These calculated values have been blurred a little, so none is exact

formula	symmetry	system	theory	remark	result
monoclinic HfO2	No. 14	Cu-Mg pair (Cu_{i}–Mg_{Hf})	approximate HSE06	-	association energy (neutral pair from neutral constituents, energy released on pairing) 6.64 eV
4H-SiC	-	O-B pair (OC–BC)	approximate HSE06	-	association energy ((B_{C}–O_{C})^{-} from B_{C}^{-} + O_{C}^{0}, energy released on pairing) 1.06 eV
alpha-quartz SiO2	-	H-F pair (H_{i}–F_{i})	approximate HSE06	F_i can rearrange into a lower defect	association energy (Fermi level in the middle of the gap, energy released on pairing) 2.47 eV
Ga1 N1	-	Mn-Li pair (MnGa–LiGa)	approximate HSE06	-	association energy ((Li_{Ga}–Mn_{Ga})^{+} from Li_{Ga}^{0} + Mn_{Ga}^{+}, energy released on pairing) 1.13 eV
diamond (C)	-	P-B pair (PC–BC)	approximate HSE06	-	association energy ((B_{C}–P_{C})^{0} from B_{C}^{-} + P_{C}^{+}, energy released on pairing) 0.79 eV